Formula & Space group & Theory & Optical permittivity ε_opt \\
\hline
F6FeTl & R-3, no. 148 & ML-HSE06 & 2.64 \\